At the ML-r2SCAN+rVV10 with HSE06 band edges level, 1L-HfSe2 on a Pt(100) electrode (remark: this method failed a lab check) shows a φBn of 0.49 eV.

According to ML-r2SCAN+rVV10, C20H20N4O18Tb2 [P-1] (remark: 4f levels left out) has a predicted VBM–CBM gap of 3.48 eV.

According to ML-r2SCAN, Nd2SiP4O15 [P2/m, No. 10] has a static εr of 7.6.

At the ML-r2SCAN level, Sn2InO6 [C2/m, No. 12] shows a bulk modulus B of 154 GPa.

At the ML-r2SCANh level, NbNaSiO5 [P21/c, No. 14] (remark: without LO-TO splitting) shows a top zone-centre optical mode of 1097 cm-1.

According to an ML model of the study of adsorption in HSE06 (starting from r2SCAN's structures), the (100) surface of Cu4Ni4RuRh3In4 [P-43m] has a HSE06-calculated nitrogen adsorption energy ΔE_N of -0.10 eV.

According to ML-r2SCAN+rVV10, the (100) surface of HgMg2Se3 [Cmc21] (from the bulk band edges) has an ionization potential of 6.38 eV.

According to ML-HSE06, Rb2Be2Si3O9 [Pc] has a high-frequency dielectric constant of 2.43.

At the ML-HSE06 level, CaFe4Nb2O24S4 [Fddd, No. 70] shows a predicted VBM–CBM gap of 3.40 eV.

According to ML-HSE06, CaV4P4W2O26 [P-1, No. 2] has a predicted VBM–CBM gap of 2.13 eV.

According to ML-r2SCAN+rVV10 with HSE06 band edges, BaF2(110) (Fm-3m) grown on Gd3BiO3(001) (C2/m) (remark: 4f levels left out) has a valence band offset ΔEv (positive if lower in Gd3BiO3) of -7.25 eV.

At the ML-PBEsol level, BiNi5TaSe [P6/m, No. 175] shows an intrinsic resistivity at 300 K of 55 μΩ·cm.

At the ML-r2SCAN+rVV10 level, a neutral missing hydrogen atom in YB2O(OH)6·2H2O [P-1, No. 2] (H-rich regime) shows an E_f of 2.30 eV.

At the ML-r2SCAN with HSE06's shift level, amorphous Si83B17 oxide (remark: a learned potential made the glass; this method failed a lab check) shows a predicted E_Tauc of 8.22 eV.

At the ML-r2SCAN+rVV10 level, Pm-3m Pd3Sn(110) on F-43m AgI(110) (remark: this method failed a lab check) shows a work of separation (WoS) of 1.35 J/m2.

According to ML-r2SCAN+rVV10, the P2S3 bilayer (remark: this method failed a lab check) has a reversible work of separation per unit interface area of 0.231 J/m2.